Estimates for ideal, clean interfaces

TiW(110) [bcc (110)] grown on Ir2Si(001) by ML-predicted r²SCAN+rVV10 → interfacial work of separation 4.93 J/m²
SrP(10-10) grown on barium stannate (100) by ML-predicted r²SCAN+rVV10 → interfacial work of separation 2.1 J/m²
Ni3Sn4(20-1) grown on Co2AlSi2(0001) by ML-predicted r²SCAN+rVV10 → interfacial work of separation 2.55 J/m²
rhenium(10-10) grown on RbDyO2(0001) by ML-predicted r²SCAN+rVV10 (remark: this method failed a lab check: work of separation) → interfacial work of separation 0.48 J/m²
P63/mmc Hf2S(10-12) on P21/c LaVO4(010) by ML-predicted r²SCAN+rVV10 (remark: this method failed a lab check: work of separation) → interfacial work of separation 2.23 J/m²
hafnium disilicide (010) grown on lutetium niobate (010) by ML-predicted r²SCAN+rVV10 (remark: this method failed a lab check: work of separation) → interfacial work of separation 1.98 J/m²
Ta2Se(001) grown on niobium ditelluride (10-1) by ML-predicted r²SCAN+rVV10 → interfacial work of separation 0.3 J/m²
platinum(111) grown on zirconium oxysulfide (110) by ML-predicted r²SCAN+rVV10 (remark: this method failed a lab check: work of separation) → interfacial work of separation 1.82 J/m²
aluminum(100) grown on AlInN2(010) [wurtzite (10-10)] by ML-predicted r²SCAN+rVV10 (remark: this method failed a lab check: work of separation) → interfacial work of separation 2.31 J/m²
molybdenum monoboride (001) grown on tin monoxide (001) by ML-predicted r²SCAN+rVV10 (remark: this method failed a lab check: work of separation) → interfacial work of separation 1.26 J/m²
copper monotelluride (001) grown on CaTi2O4(010) by ML-predicted r²SCAN+rVV10 → interfacial work of separation 0.93 J/m²
perovskite calcium stannate (010) grown on ruthenium disulfide (100) by ML-predicted r²SCAN+rVV10 → interfacial work of separation 1.26 J/m²
lead iodide (0001) grown on molybdenum diselenide (0001) by ML-predicted r²SCAN+rVV10 → interfacial work of separation 0.22 J/m²
cadmium bromide (0001) [4H polytype] grown on zinc selenide (110) by ML-predicted r²SCAN+rVV10 → interfacial work of separation 0.18 J/m²
silver(100) grown on La2BiO2(101) by ML-predicted r²SCAN+rVV10 → interfacial work of separation 1.24 J/m²
rhodium monotelluride (10-11) grown on ruthenium diantimonide (010) by ML-predicted r²SCAN+rVV10 (remark: this method failed a lab check: work of separation) → interfacial work of separation 1.58 J/m²